Estimates for ideal, clean interfaces

With estimated r2SCAN+rVV10, we obtain for P4/nmm SrHCl(001) on P63/mmc BN(0001) an ideal work of separation of 0.22 J/m^2.

Calculations on L21 Co2MnAl(111) on a rhombohedral RbHoS2(0001) substrate with estimated r2SCAN+rVV10 (remark: this method failed a lab check: work of separation) yield an ideal work of separation of 0.4 J/m^2.

Calculations on tetragonal Ba2SnO4(001) on a trigonal BaMg2Sb2(0001) substrate with estimated r2SCAN+rVV10 yield an ideal work of separation of 1.01 J/m^2.

Calculations on orthorhombic Fe3Al2Si4(010) on a cubic YN(100) substrate with estimated r2SCAN+rVV10 (remark: this method failed a lab check: work of separation) yield an ideal work of separation of 2.66 J/m^2.

With estimated r2SCAN+rVV10, we obtain for orthorhombic CoB(110) on a hexagonal WB2(10-12) substrate an ideal work of separation of 4.26 J/m^2.

With estimated r2SCAN+rVV10, we obtain for rhombohedral Ti2O3(01-12) on a cubic K2Pt(110) substrate (remark: this method failed a lab check: work of separation) an ideal work of separation of 0.95 J/m^2.

With estimated r2SCAN+rVV10, we obtain for CsCl-type PrHg(100) on a tetragonal CuAu(101) substrate an ideal work of separation of 2.59 J/m^2.

Calculations on Pm-3m HoTl(110) on P6322 Ni3N(10-11) with estimated r2SCAN+rVV10 yield an ideal work of separation of 3.6 J/m^2.

With estimated r2SCAN+rVV10, we obtain for Im-3m Fe(110) on P-3m1 Er2O2Se(0001) (remark: this method failed a lab check: work of separation) an ideal work of separation of 1.76 J/m^2.

Calculations on B2 HoRh(111) on a cubic InSb(111)B substrate with estimated r2SCAN+rVV10 (remark: this method failed a lab check: work of separation) yield an ideal work of separation of 2.68 J/m^2.

Calculations on tetragonal Sn(101) on a rock-salt InTe(100) substrate with estimated r2SCAN+rVV10 yield an ideal work of separation of 0.76 J/m^2.

With estimated r2SCAN+rVV10, we obtain for Cd(0001) on CaTiO3(100) (orthorhombic perovskite structure) (remark: this method failed a lab check: a work of adhesion's change between two substrates) an ideal work of separation of 0.52 J/m^2.